# Properties predicted by machine learning for possibly hypothetical materials (not simulated directly)

When the (100) surface of Sr2Si3O8 in P21 (from the bulk band edges) is calculated with ML-r2SCAN, the ionization energy is 7.08 eV.

When P63mc ZnO(10-10) on Fm-3m Cs2SnCl6(111) is calculated with ML-r2SCAN+rVV10 with HSE06 band edges, the valence offset (film less substrate) is 1.82 eV.

When Nb$_4$AlC$_2$S in P$\bar{6}$m2, No. 187 is calculated with ML-optB86b-vdW, the formation energy is -0.75 eV/atom.

We ran ML-r2SCAN on amorphous Te$_{55}$Ge$_{35}$Ga$_{10}$ (remark: a learned potential made the glass) and found that its static dielectric constant is 25.3.